Q: What does ML-r2SCAN give for rhombohedral MnBe5Cd4H2Se9 (space group R-3m, rhombohedral) (T = 300 K)?
A: The isotopically pure κph is 3.9 W m-1 K-1.

Task: estimate the ML-r2SCAN result for orthorhombic HfAsPO7 (space group Pbcn, orthorhombic) (temperature: 300).
Answer: κL (avg., isotopically pure, 300 K, r2SCAN-BTE) 2.74 W m-1 K-1

Q: What does ML-r2SCAN give for K2LiAsO4 (space group P21/c) (temperature: 300)?
A: The κL (avg., isotopically pure, 300 K, r2SCAN-BTE) is 0.91 W m-1 K-1.

Task: estimate the ML-r2SCAN+rVV10 result for trigonal Na6SrAl6Ga2Se11S5 (space group P3, trigonal) (temperature: 300).
Answer: κL (avg., isotopically pure, 300 K, r2SCAN-BTE) 0.72 W m-1 K-1

Q: What does ML-r2SCAN+rVV10 give for monoclinic Ca6SbP3 (space group P2_1/m, monoclinic) (T = 300 K)?
A: The isotopically pure κph is 1.90 W m-1 K-1.

Q: What does ML-r2SCAN give for orthorhombic Y3CrS6 (space group Pnnm, orthorhombic) (T = 300 K)?
A: The isotopically pure κph is 2.80 W m-1 K-1.

Q: What does ML-r2SCAN give for trigonal La4Bi2Te3 (space group P-3m1, trigonal) (temperature: 300)?
A: The κL (avg., isotopically pure, 300 K, r2SCAN-BTE) is 2.83 W m-1 K-1.

Q: What does ML-r2SCAN+rVV10 give for rhombohedral KLuSe2 (space group R-3m, rhombohedral)?
A: The κL (avg., isotopically pure, 300 K, r2SCAN-BTE) is 4.5 W m-1 K-1.

Q: What does ML-r2SCAN+U give for triclinic C7H14N4O5S (space group P1, triclinic) (T = 300 K)?
A: The isotopically pure κph is 1.59 W m-1 K-1.

Task: estimate the ML-r2SCAN result for monoclinic Tl2AgF4 (space group P2_1/c, monoclinic) (T = 300 K).
Answer: isotopically pure κph 0.53 W m-1 K-1

Task: estimate the ML-r2SCAN result for Sc2O2(SeO3) (space group Pm) (at 300 K).
Answer: isotopically pure κph 4.1 W m-1 K-1

Task: estimate the ML-r2SCAN result for triclinic KCdGeAs2 (space group P-1, triclinic) (temperature: 300).
Answer: κL (avg., isotopically pure, 300 K, r2SCAN-BTE) 1.32 W m-1 K-1